crystal; theory; remark; conduction band lineup (Hg0.6875Cd0.125Mg0.1875S0.0625Te0.9375 measured from CdS0.125Te0.875) [eV]
CdS0.125Te0.875/Hg0.6875Cd0.125Mg0.1875S0.0625Te0.9375 on CdTe(001); ML-HSE06+SOC; this method failed a lab check; -0.56